Estimates, from a fitted model

Columns: ML-estimated melting point T_m [K]; ML-estimated modulus of compression [GPa]; ML-estimated thermal conductivity κ [W/(cm K)]
CsTlBr2: 738, 14, 0.00367
Sr11Ge10: 1446, 44, 0.054
RbAlSe2N6: 637, 18, 0.0201
TcCsO4: 816, 17, 0.0155
RhCu2: 1375, 180, 0.77
MnPb (Pm-3m, No. 221): 1039, 47, 0.092
Cs2HoCl5: 1054, 16, 0.0071
PrZn5 (P6/mmm, No. 191): 1237, 76, 0.219
InSr2O4: 1841, 110, 0.0250
Mg3C2I8: 701, 16, 0.0111
RbNb3S8 (Cmcm, No. 63): 1344, 33, 0.0166
BW3: 2893, 360, 0.300
K3BF6: 882, 30, 0.0134
Cs3PrBr6: 1035, 13, 0.00462
NaYSe2: 1698, 41, 0.0312
Rb1.76Cs0.24TeBr6: 960, 15, 0.00431